## (114) Cu7 Nb1 surface (space group I4/mmm, No. 139)
ML-r²SCAN results
work function: 4.68 eV

## (213) Fe1 Pt2 Ru1 surface (space group I4/mmm, No. 139)
ML-r²SCAN results
work function: 4.83 eV

## Ca1 La1 Ni2 Pb2 (space group P$\bar{3}$m1, No. 164)
ML-r²SCAN results
bulk elastic modulus: 63 GPa

## UNbH3Se7 (space group P21/c)
ML-r²SCAN+rVV10 results
bulk elastic modulus: 18.2 GPa

## a-SiO$_{2}$/a-HfO$_{2}$ (oxide layer: 50% Nb + 50% Zr)
ML-r²SCAN results
remark: a learned potential made the glass; this method failed a lab check; the HfO2 is largely crystalline
threshold voltage shift ΔV$_{th}$: -0.114 V

## (010) hafnium pyroarsenate surface (space group Cc, No. 9)
ML-r²SCAN results
ionization energy: 8.26 eV

## Mg8 Se1 Te7 (space group F$\bar{4}$3m, No. 216), Mg hopping between interstitial positions, ion charge: 2, path: the easiest
ML-HSE06 on a learned potential's paths results
activation barrier for hopping: 0.84 eV

## La3Er2Zr3S11 (space group R-3m)
ML-HSE results
remark: 4f levels left out
estimated bandgap energy: 0.00 eV

## Ca5In2 (space group C2/c), Ca migration by the vacancy mechanism, path: the easiest
ML-r²SCAN on a learned potential's paths results
activation barrier for hopping: 0.39 eV

## As1 O1 Y1 Zn1 (space group P4/nmm, No. 129), neutral Y vacancy, yttrium chemical potential at its upper limit
ML-r²SCAN results
formation energy E$_{f}$: 7.82 eV

## largely disordered NiSr/amorphous Al$_{2}$O$_{3}$ interface, with 2 interfacial O atoms per nm²
ML-r²SCAN results
remark: a learned potential made the glass
unrelaxed work of separation: 2.78 J m⁻²

## Ca1 Mn1 O6 Sc2 (space group P2$_{1}$/c, No. 14)
ML-r²SCAN+U and HSE06 results
high-frequency dielectric constant: 4.81